At the ML-r2SCAN+rVV10 with HSE06 band edges level, Al_Si in SiS2 (silicon disulfide) (P21/c) (remark: further charges may be stable) shows a (0/-) CTL above the VBM of 1.1 eV.
According to ML-r2SCAN with HSE06 band edges, Va_O in Sr7Zr(BO3)6 (F-43m) (remark: further charges may be stable) has a (0/-) CTL above the VBM of 5.5 eV.
According to ML-DD-RSH-CAM, Cl vacancy in YSCl (P21/c) (remark: further charges may be stable) has a (0/-) CTL above the VBM of 4.2 eV.
According to ML-r2SCAN with HSE06 band edges, Va_Br in MnInGaBr6 (Ibam) (remark: further charges may be stable) has a (0/-) CTL above the VBM of 2.0 eV.
At the ML-DFT-HSE06 level, Mn_Ti in BaTi5O11 (barium pentatitanate) (P21/c) (remark: further charges may be stable) shows a (0/-) CTL above the VBM of 2.6 eV.
At the ML-r2SCAN+rVV10 with HSE06 band edges level, C_As in BaSr2As4 (Fdd2) (remark: further charges may be stable) shows a (0/-) CTL above the VBM of 1.1 eV.
According to ML-DFT-HSE06, Va_As in As2SiSe4 (P21/c) (remark: further charges may be stable) has a (0/-) CTL above the VBM of 0.9 eV.
At the ML-r2SCAN+rVV10 with HSE06 band edges level, Va_Y in BaSrY5AgGeS12 (P-1) (remark: further charges may be stable) shows a (0/-) CTL above the VBM of 0.7 eV.
At the ML-DD-RSH-CAM level, K_Ba in BaTi2O5 (barium dititanate) (Pnma) (remark: further charges may be stable) shows a (0/-) CTL above the VBM of 1.9 eV.
According to ML-DD-RSH-CAM, Va_Li in CaLiSbTe3 (P21/m) (remark: further charges may be stable) has a (0/-) CTL above the VBM of 0.0 eV.
At the ML-r2SCAN+rVV10 with HSE06 band edges level, As on S's site in Ga2TeS4 (I4/m) (remark: further charges may be stable) shows a (0/-) CTL above the VBM of 0.6 eV.
At the ML-DFT-HSE06 level, O on F's site in NdOF (R-3m) (remark: further charges may be stable; 4f levels left out) shows a (0/-) CTL above the VBM of 1.0 eV.
According to ML-DFT-HSE06, Cu_Se in CuBSeS (I212121) (remark: further charges may be stable) has a (0/-) CTL above the VBM of 1.2 eV.
At the ML-DFT-HSE06 level, N_O in CaLa3VO8 (Cmcm) (remark: further charges may be stable) shows a (0/-) CTL above the VBM of 1.6 eV.
According to ML-DFT-HSE06, Se_Sc in Sc2O2Se (R-3m) (remark: further charges may be stable) has a (0/-) CTL above the VBM of 0.9 eV.
According to ML-r2SCAN with HSE06 band edges, P on S's site in IrSiS (P21/c) (remark: further charges may be stable) has a (0/-) CTL above the VBM of 0.1 eV.